Estimated by a model fitted to DFT

At the ML-HSE06 level, the S_N-Na_i pair in cubic BN (remark: shallow levels aren't counted) shows a position of the +2/+1 level above the VBM of 4.47 eV.
At the ML-predicted HSE06 level, substitutional Fe on the In site and an interstitial Ni atom side by side in bixbyite In2O3 shows a binding energy with pair and constituents neutral of 1.06 eV.